At the ML-DFT-r2SCAN level, rhombohedral Cu2Zr8MnBi5 (#166) shows a largest atomic magnetic moment of 3.56 μ_B.
At the ML-DFT-r2SCAN level, orthorhombic Re9Ba4Ag11 (#65) shows a largest atomic magnetic moment of 0.251 μ_B.
According to ML-r2SCAN+U, triclinic MnGa3O6 (#1) has a largest atomic magnetic moment of 3.43 μ_B.
According to ML-r2SCAN+U, GeMn3(PO4)3 (Imma) has a largest atomic magnetic moment of 4.2 μ_B.
According to ML-DFT-HSE06, tetragonal Ca2ZnIrO6 (#87) has a largest atomic magnetic moment of 1.25 μ_B.
According to ML-DFT-r2SCAN, monoclinic K4Mn4SeSO8 (#8) has a largest atomic magnetic moment of 3.56 μ_B.
According to ML-DFT-r2SCAN, orthorhombic La2Cu3Ni7 (#51) has a largest atomic magnetic moment of 0.368 μ_B.
At the ML-r2SCAN+U+rVV10 level, MnHfYO6 (P312) shows a largest atomic magnetic moment of 2.45 μ_B.